A fitted model's guesses for materials that may not exist (not calculations):

ML-r2SCAN meta-GGA predicts that Hf-Sc-Ba-O glass (cation ratio Hf:Sc:Ba = 83:13:4) (remark: a learned potential made the glass) has an ε<sub>s</sub> of 18.8.

ML-r2SCAN meta-GGA predicts that the (11-20) facet of ZrCoIn (space group P-62m, No. 189) has a surface energy per unit area of 1.73 J/m^2.

ML-r2SCAN meta-GGA gives the (151) facet of Mg<sub>2</sub>Pt<sub>3</sub>Rh (space group Cmmm, No. 65) a surface energy per unit area of 1.76 J/m^2.

ML-r2SCAN meta-GGA gives SrRu on a zirconia substrate (remark: a learned potential made the glass; this method failed a lab check) an eWF of 3.56 eV.

ML-G0W0 with spin-orbit coupling predicts that Rb<sub>2</sub>CeSnPd<sub>2</sub>SeS<sub>5</sub> (space group P2/m, No. 10) has a predicted energy gap of 1.02 eV.

ML-HSE06 hybrid DFT predicts that C<sub>22</sub>H<sub>20</sub>Sb<sub>2</sub>N<sub>4</sub>O<sub>12</sub>P<sub>2</sub> (space group P-1, No. 2) has a predicted energy gap of 3.49 eV.

ML-r2SCAN meta-GGA gives Mg<sub>4</sub>Ga<sub>4</sub>Se<sub>7</sub>S<sub>3</sub> (space group R3, No. 146) an effective mass (holes) of 1.92 mₑ.

ML-r2SCAN meta-GGA predicts that the (001) facet of Zr<sub>6</sub>SnSi<sub>2</sub> (space group P4/ncc, No. 130) has a work function of 4.11 eV.

ML-r²SCAN+rVV10 gives a cubic magnesium aluminate (100)/hexagonal molybdenum disulfide (0001) junction (remark: this method failed a lab check) a separation work of 0.38 J/m^2.

ML-r²SCAN+rVV10 predicts that Ba2Au2BiAs (space group P-6m2) has a bulk elastic modulus of 53 GPa.

ML-r²SCAN+U gives Ba<sub>2</sub>AlWO<sub>6</sub> (space group Cc, No. 9) (remark: without LO-TO splitting) a highest optical phonon frequency at Γ of 840 cm⁻¹.

ML-r²SCAN+rVV10 gives the interface between antimony(0001) and Mo-terminated dimolybdenum boride (001) (remark: this method failed a lab check) an ideal work of separation (W<sub>sep</sub>) of 2.26 J/m^2.

ML-r²SCAN+rVV10 gives the (0001) facet of cesium selenide (Cs<sub>2</sub>Se) (space group P6<sub>3</sub>/mmc, No. 194) a surface energy per unit area of 0.25 J/m^2.

ML-r²SCAN+rVV10 predicts that Fm-3m NaCl(100) on P4/nmm Bi2OS2(001) (remark: this method failed a lab check) has a separation work of 0.33 J/m^2.

ML-RPBE gives the (001) facet of CaNb<sub>24</sub>Zn<sub>7</sub> (space group Cm, No. 8) an adsorption energy of NH<sub>2</sub> calculated with the RPBE functional of -0.58 eV.

ML-r²SCAN+rVV10 predicts that the interface between scandium trialuminide (111) and zirconium nitride (001) (remark: this method failed a lab check) has an ideal work of separation (W<sub>sep</sub>) of 1.91 J/m^2.